Neural-network predictions for possibly hypothetical materials (not first-principles results).

Crystal  Functional  Remark  Work of separation [J/m²]
bilayer of ScI3  ML-r²SCAN+rVV10  this method failed a lab check  0.188
bilayer TcSeO  ML-r²SCAN+rVV10  this method failed a lab check  0.330
bilayer of ThNBr  ML-r²SCAN+rVV10  this method failed a lab check  0.368
bilayer of TcO3F  ML-r²SCAN+rVV10  this method failed a lab check  0.277
bilayer of CrOBr  ML-r²SCAN+rVV10  this method failed a lab check  0.251
bilayer of MoHCl  ML-r²SCAN+rVV10  this method failed a lab check  0.242
bilayer of AlF4  ML-r²SCAN+rVV10  this method failed a lab check  0.330
bilayer CrNi2Te2  ML-r²SCAN+rVV10  this method failed a lab check  0.394
bilayer TaSe2Ge2  ML-r²SCAN+rVV10  this method failed a lab check  0.363
bilayer of NaInBr4O12  ML-r²SCAN+rVV10  this method failed a lab check  0.531
bilayer of NbNiTe5  ML-r²SCAN+rVV10  this method failed a lab check  0.351
bilayer of AgAuBr4  ML-r²SCAN+rVV10  this method failed a lab check  0.245
bilayer of CoCl2  ML-r²SCAN+rVV10  this method failed a lab check  0.207
ZnIn2Se4 bilayer (space group No. 160)  ML-r²SCAN+rVV10  this method failed a lab check  0.340
bilayer of AlSnTe3  ML-r²SCAN+rVV10  this method failed a lab check  0.269
bilayer of TaFeTe3  ML-r²SCAN+rVV10  this method failed a lab check  0.334
bilayer HgCdAsBr  ML-r²SCAN+rVV10  this method failed a lab check  0.356
bilayer of CrSBr  ML-r²SCAN+rVV10  this method failed a lab check  0.239
bilayer Co2In2Se5  ML-r²SCAN+rVV10  this method failed a lab check  0.322
bilayer of ZrTeS  ML-r²SCAN+rVV10  this method failed a lab check  0.283
bilayer of Bi2S3  ML-r²SCAN+rVV10  this method failed a lab check  0.271
bilayer WOsS4  ML-r²SCAN+rVV10  this method failed a lab check  0.349
bilayer of Sr(OH)2  ML-r²SCAN+rVV10  this method failed a lab check  0.477
bilayer of BiTe2O5(OH)  ML-r²SCAN+rVV10  this method failed a lab check  0.411
bilayer of GeTe  ML-r²SCAN+rVV10  this method failed a lab check  0.343
bilayer of ZnAl2S4  ML-r²SCAN+rVV10  this method failed a lab check  0.449
bilayer of NaTi2S4(SH)  ML-r²SCAN+rVV10  this method failed a lab check  0.323
bilayer of AgBiP2Se6  ML-r²SCAN+rVV10  this method failed a lab check  0.262
bilayer of Fe(OH)2  ML-r²SCAN+rVV10  this method failed a lab check  0.590
bilayer of Ta2Te3  ML-r²SCAN+rVV10  this method failed a lab check  0.352
bilayer of KGe3H3O3  ML-r²SCAN+rVV10  this method failed a lab check  0.294